Estimated by a model fitted to DFT

ML-r²SCAN+rVV10 gives Fd-3m ZnAl2O4(110) on R-3m Ba3As2O8(01-12) a work per unit area to separate the interface into two free surfaces of 1.7 J/m^2. ML-r²SCAN+rVV10 predicts that P-6m2 MoP(10-10) on P42/mnm CoGa3(001) has a work per unit area to separate the interface into two free surfaces of 2.87 J/m^2. ML-r²SCAN+rVV10 gives Ar(100) with a NbAs₂(001) overlayer (remark: this method failed a lab check: work of separation) a work per unit area to separate the interface into two free surfaces of 0.18 J/m^2. ML-r²SCAN+rVV10 predicts that GeSb₂Te₄(0001) with a Rb₂TeCl₆(111) overlayer has a work per unit area to separate the interface into two free surfaces of 0.22 J/m^2. ML-r²SCAN+rVV10 gives TaAs₂(201̄) with a VNi₃(101) overlayer a work per unit area to separate the interface into two free surfaces of 3.73 J/m^2. ML-r²SCAN+rVV10 gives a Cd(0001) coating on B-terminated aluminium diboride-type TaB₂(0001) (remark: this method has passed no lab check, and failed one on pairs that react) a reversible work per unit area to separate the interface into two free surfaces of 1.49 J/m^2. ML-r²SCAN+rVV10 predicts that LaNbO₄(110) with a CaO(100) overlayer has a work per unit area to separate the interface into two free surfaces of 0.81 J/m^2. ML-r²SCAN+rVV10 gives TaB(001) with an Ir₃Si(101) overlayer a work per unit area to separate the interface into two free surfaces of 5.16 J/m^2. ML-r²SCAN+rVV10 gives CdTe(110) with a LiZnP(110) overlayer a work per unit area to separate the interface into two free surfaces of 0.35 J/m^2. ML-r²SCAN+rVV10 predicts that Ba₂ZnN₂(101) with a BiSe₂(101̄) overlayer has a work per unit area to separate the interface into two free surfaces of 1.32 J/m^2. ML-r²SCAN+rVV10 gives Ir(111) with a Mo₂C(101) overlayer a work per unit area to separate the interface into two free surfaces of 4.65 J/m^2. ML-r²SCAN+rVV10 gives PtTe₂(0001) with a Ti₃AlN(100) overlayer a work per unit area to separate the interface into two free surfaces of 1.41 J/m^2. ML-r²SCAN+rVV10 predicts that CsF(110) with a RbBr(110) overlayer has a work per unit area to separate the interface into two free surfaces of 0.3 J/m^2. ML-r²SCAN+rVV10 gives Cu(110) with a SrSn(001) overlayer a work per unit area to separate the interface into two free surfaces of 1.76 J/m^2. ML-r²SCAN+rVV10 predicts that LaInO₃(110) with a GdScO₃(110) overlayer has a work per unit area to separate the interface into two free surfaces of 3.52 J/m^2. ML-r²SCAN+rVV10 predicts that MoP(101̄0) with a Be(101̄1) overlayer has a work per unit area to separate the interface into two free surfaces of 2.31 J/m^2. ML-r²SCAN+rVV10 gives Cr₃C(010) with a PdSi(011) overlayer a work per unit area to separate the interface into two free surfaces of 4.49 J/m^2. ML-r²SCAN+rVV10 gives a Cu(111) coating on rock salt-type NbN(001) (remark: this method has passed no lab check, and failed one on pairs that react) a reversible work per unit area to separate the interface into two free surfaces of 2.11 J/m^2. ML-r²SCAN+rVV10 predicts that a RuAl(110) coating on Ga₂O₃(100) (β-gallia type) (remark: this method failed a lab check: a work of adhesion's change between two substrates) has a reversible work per unit area to separate the interface into two free surfaces of 1.15 J/m^2. ML-r²SCAN+rVV10 predicts that RbDyO₂(101̄4) with a Bi₂Ru₂O₇(100) overlayer (remark: this method failed a lab check: work of separation) has a work per unit area to separate the interface into two free surfaces of 1.29 J/m^2. ML-r²SCAN+rVV10 gives I4/mcm Fe2B(001) on Fm-3m Ir(100) a work per unit area to separate the interface into two free surfaces of 5.73 J/m^2. ML-r²SCAN+rVV10 gives P63/mmc CaIn2P2(10-12) on Immm RbO(001) a work per unit area to separate the interface into two free surfaces of 0.42 J/m^2. ML-r²SCAN+rVV10 gives P-4m2 AlInP2(112) [zincblende (110)] on Pnma LaScO3(001) a work per unit area to separate the interface into two free surfaces of 1.73 J/m^2. ML-r²SCAN+rVV10 predicts that Mg(101̄1) with a Hf₃Si₂(110) overlayer has a work per unit area to separate the interface into two free surfaces of 2.61 J/m^2. ML-r²SCAN+rVV10 gives BaF₂(110) with a Mg(101̄1) overlayer (remark: this method failed a lab check: work of separation) a work per unit area to separate the interface into two free surfaces of 0.39 J/m^2. ML-r²SCAN+rVV10 predicts that Fm-3m Li2Te(111) on P42/mnm SnO2(100) has a work per unit area to separate the interface into two free surfaces of 0.68 J/m^2. ML-r²SCAN+rVV10 predicts that a CuZn(110) coating on olivine-type BeAl₂O₄(100) (remark: this method failed a lab check: a work of adhesion's change between two substrates) has a reversible work per unit area to separate the interface into two free surfaces of 1.31 J/m^2. ML-r²SCAN+rVV10 gives I4/mmm Pt2Si(100) on P3121 BeF2(10-10) (remark: this method failed a lab check: work of separation) a work per unit area to separate the interface into two free surfaces of 0.39 J/m^2. ML-r²SCAN+rVV10 gives MgTa₂O₆(100) with a Mo₅Si₃(100) overlayer (remark: this method failed a lab check: work of separation) a work per unit area to separate the interface into two free surfaces of 1.33 J/m^2. ML-r²SCAN+rVV10 gives MgF₂(110) with a SrSe(100) overlayer a work per unit area to separate the interface into two free surfaces of 0.49 J/m^2. ML-r²SCAN+rVV10 predicts that Mg₂Ge(110) with a CoSi(110) overlayer (remark: this method failed a lab check: work of separation) has a work per unit area to separate the interface into two free surfaces of 2.16 J/m^2. ML-r²SCAN+rVV10 gives Cmcm CaTi2O4(010) on Pnma SrCaGe(100) (remark: this method failed a lab check: work of separation) a work per unit area to separate the interface into two free surfaces of 1.35 J/m^2.